| Crystal | Space group | Case | Functional | Valence band maximum below the vacuum level [eV] |
|---|---|---|---|---|
| Ge5 Si11 (201̄) surface | #8 | from the bulk band edges | ML-r2SCAN | 4.9 |
| Ge1 H2 K3 N1 O3 (011) surface | #2 | from the bulk band edges | ML-HSE06 | 4.5 |
| orthorhombic perovskite calcium hafnium sulfide (101) surface | - | from the bulk band edges | ML-HSE06 | 6.4 |
| Bi1 Cu1 F12 Mg1 Pd2 (102) surface | #2 | from the bulk band edges | ML-r2SCAN | 7.1 |